Task: estimate the ML-r2SCAN result for LaTbMgAl in P-31m.
Answer: formation enthalpy -0.25 eV atom⁻¹

Task: estimate the ML-r2SCAN+rVV10 result for Au<sub>2</sub>Ga<sub>4</sub>Mg<sub>2</sub>Sr<sub>3</sub> in P-3m1.
Answer: formation enthalpy -0.53 eV atom⁻¹

Task: estimate the ML-r2SCAN result for La<sub>3</sub>MgY<sub>2</sub> in P4/mmm.
Answer: formation enthalpy -0.01 eV atom⁻¹

Task: estimate the ML-r2SCAN result for B<sub>2</sub>Ga<sub>3</sub>NdO<sub>9</sub> in P321.
Answer: formation enthalpy -2.58 eV atom⁻¹